{"formula": "Imm2 Cu2SnTe3(010) on P-62m TaN(10-10)", "xc": "ML-r2SCAN+rVV10", "remark": "this method failed a lab check", "W_sep [J/m²]": 2.01}
{"formula": "Ag(110) (Fm3̄m) deposited on CsPbBr₃(010) (Pnma)", "xc": "ML-r2SCAN+rVV10", "remark": "this method failed a lab check", "W_sep [J/m²]": 0.69}
{"formula": "MoO₃(100) (Pnma) deposited on CuGaO₂(011̄2) (R3̄m)", "xc": "ML-r2SCAN+rVV10", "remark": "this method failed a lab check", "W_sep [J/m²]": 0.63}
{"formula": "P4/mmm MnPt(001) on Pnma BiF3(010)", "xc": "ML-r2SCAN+rVV10", "remark": "this method failed a lab check", "W_sep [J/m²]": 1.30}